Predictions of a model fitted to DFT for possibly hypothetical materials (not simulated directly)

ML-DFT (r2SCAN) run on Sc4Ti3N5 [C2/m] finished: bulk modulus B = 176 GPa
ML-DFT (r2SCAN) run on Y2Sc6Zr [P6/mmm], point defect V(Sc)×, μ_Sc at the Sc-rich limit finished: formation enthalpy = 1.68 eV
ML-DFT (r2SCAN) run on Ba2Pt3Ga [Pmm2], neutral Ga vacancy, Ga-rich finished: formation enthalpy = 1.68 eV
ML-DFT (r2SCAN) run on Li4Cd4As3Cl9 [Pmna] finished: optical dielectric constant = 4.03